Here we consider Cd₃Bi₆S₁₀Br, which has an ML-estimated band gap of 1.66 eV. Here we consider Cr₂C₀.₇₈₈N₀.₁₉₇, which has an ML-estimated thermal conductivity of 0.074 W/(cm K). Here we consider BiPSe₂O₈, which has an ML-estimated formation enthalpy of -1.42 eV/atom. Here we consider Y₂HgS₄, which has an ML-estimated band gap of 1.85 eV. Here we consider Mg₅Ni₄Pd, which has an ML-estimated Young's modulus of 80 GPa. Here we consider HfN₁.₂₇₆₈As₀.₀₅₃₂ [Fm3̄m], which has an ML-estimated thermal conductivity of 0.126 W/(cm K). Here we consider SmTaS₄, which has an ML-estimated elastic constant C12 of 34.3 GPa. Here we consider KNi₄B₃O₉, which has an ML-estimated formation enthalpy of -2.06 eV/atom. Here we consider BaGa₂Se₆Si, which has an ML-estimated thermal conductivity of 0.0063 W/(cm K). Here we consider EuZnO₃, which has an ML-estimated highest optical mode frequency of 68.1 meV. Here we consider ErAgMo₂O₈, which has an ML-estimated band gap of 2.97 eV. Here we consider Rb₃Ga₂F₉ [P6₃cm], which has an ML-estimated a lattice parameter of 4.737 Å.